Estimates, from a fitted model

Columns: ML-estimated dielectric constant; ML-estimated thermal conductivity [W/(m K)]; ML-estimated bulk modulus [gigapascals]; ML-estimated band-gap energy [eV]; ML-estimated shear modulus [gigapascals]
TbZrTa$_{0.95}$Nb$_{0.05}$O$_{6}$ 26, 2.32, 162, 4.2, 80
KAs3 11, 1.54, 14.2, 1.5, 9
Br$_{2}$NiO$_{6}$ (#4) 5.8, 2.86, 30.3, 3.9, 20
HoLi$_{4}$Mo$_{2}$O$_{11}$Sc 12, 2.25, 88, 3.6, 43
Bi$_{2}$NaS$_{11}$Sb$_{3}$ 54, 0.76, 32.8, 1.4, 16
H$_{7}$Li$_{3}$LuO$_{13}$P$_{3}$ 6.1, 1.47, 44.5, 7.3, 23
FeNb$_{3}$O$_{9}$ 31, 2.41, 175, 2.1, 75
AsBa$_{3}$InS$_{11}$Ti$_{2}$ 21, 0.63, 38.8, 1.6, 21